Note: every value here is a machine-learned estimate of the named method's result; none was calculated or measured. Some random noise has been added.

For the capture energy (drop in energy on adding one neutral interstitial to the neutral cluster) of a vacant site bordered by three Al in substitutional positions in α-germanium with Zr at an interstitial site attached, estimated hybrid DFT (HSE06) yields about 2.3 eV.
With the estimated hybrid DFT (HSE06) functional, the association energy for neutral pair from neutral constituents (isolated defects minus complex) for Pt on Ge's site next to interstitial Ti in diamond-cubic Ge (Fd-3m) works out to 2.0 eV.
Within the estimated DFT (r2SCAN) approximation, the bulk-to-interface segregation energy for the Y2Au/Si(001) heterointerface hosting substitutional Ge (remark: an idealized interface) takes the value about -0.1 eV.
The estimated DFT (r2SCAN) number for the relaxed film-substrate work of separation of the interface between W(110) and TiSi-terminated Ti5Si3(10-11) containing 4.9 atoms/nm² of Al (remark: not checked against measurements) is about 3.4 J m-2.
Method: estimated DFT (r2SCAN); property: best-site segregation energy (interface minus semiconductor interior); structure: the Cu interstitial located at the Si(001)/a-Al2Ti2O7 boundary (remark: an idealized interface; a learned potential made the glass); value: about 0.1 eV.
For diamond-cubic Ge (Fd-3m) containing S at an interstitial site attached to the Bi4V cluster, we find the estimated hybrid DFT (HSE06) incremental binding energy (separate cluster and interstitial minus the combined complex, all neutral) to be about 0.5 eV.
Evaluating the association energy for neutral pair from neutral constituents (positive if bound) for the W$_{\mathrm{i}}$-Ru$_{\mathrm{Ge}}$ complex in zinc-blende Si$_{0.5}$Ge$_{0.5}$ (ordered alloy structure) with estimated hybrid DFT (HSE06) gives 1.6 eV.
For a system consisting of the N_Si substitutional defect sitting between the a-Ga0.9Al0.1O1.5 film and the Si(001) surface (remark: an idealized interface; a learned potential made the glass), the estimated DFT (r2SCAN) segregation energy is -1.3 eV.
Note on a complex of a Ba substitutional and Pt at an interstitial site in germanium: binding energy (positive if they attract) (between neutral defects) with estimated hybrid DFT (HSE06) is 2.6 eV.
For a system consisting of an interstitial S atom at the interface that Si(111) forms with W5Si3 (remark: an idealized interface), the estimated DFT (r2SCAN) segregation energy (negative when the best interface site is more stable than a site inside the semiconductor) is about -1.9 eV.
Applied to SnO2(110) coated with Ru(0001), with 1.1e15 B atoms per square centimetre at the boundary (remark: this method failed a lab check: a work of adhesion's change between two substrates), estimated r2SCAN+rVV10 gives the impurity-modified work of separation as 3.02 J m-2.
For the Ir(111)/ZnAl2O4(001) stack with 5.4 atoms of Cl per square nanometre between the layers (remark: not checked against measurements), we find the estimated DFT (r2SCAN) relaxed separation work to be 0.03 J m-2.
The separation energy per unit area (after relaxation, impurity kept on the side that minimizes the energy) obtained with estimated DFT (r2SCAN) for a layer of W(110) on a substrate of Al2SiO5(001) with 1/4 ML of F sandwiched between them (remark: not checked against measurements) is 1.1 J m-2.
Estimated DFT (r2SCAN) work of separation (relaxed separated slabs minus the joined interface, per unit area, with the impurity on its preferred side) for an overlayer of Bi(0001) on Mo-terminated SrMoO3(001) with an amount of C equivalent to 1.50 ML at the buried interface (remark: not checked against measurements): 0.5 J m-2.
Result for a single Ti interstitial added to the vacancy-centred Bi3V cluster in diamond-cubic Ge, estimated hybrid DFT (HSE06) level, interstitial trapping energy (energy before capture minus energy after, neutral charge states throughout): 1.2 eV.
Within the estimated DFT (r2SCAN) approximation, the relaxed adhesion energy (work per area to split the interface, minimized over which surface keeps the impurity) for AgMg(110) bonded to W2B(101) with Cl at 8.2 atoms per nm² in between (remark: not checked against measurements) takes the value about 0.4 J m-2.
What does estimated r2SCAN+rVV10 give for the separation energy per unit area (after relaxation, impurity kept on the side that minimizes the energy) of an overlayer of Tl(0001) on LiTaO3(10-10) with 9.9 atoms/nm² of Mn at the buried interface (remark: this method failed a lab check: a work of adhesion's change between two substrates)? about 1.0 J m-2.
The estimated hybrid DFT (HSE06) functional places the association energy for neutral defects (energy released on pairing) for F on Ge's site next to Na on Ge's site in zinc-blende SiGe (F-43m, an ordered alloy) at 2.7 eV.
